| Formula | Method | Remark | Schottky barrier Φn [eV] |
|---|---|---|---|
| film of Ni3Se2 (01-12) on TiO2 (101) [I41/amd] | ML-r2SCAN+rVV10 with HSE06 band edges | this method failed a lab check | 0.28 |
| film of ZrRu (110) on InSe (0001) [P-6m2] | ML-r2SCAN+rVV10 with HSE06 band edges | this method failed a lab check | 0.52 |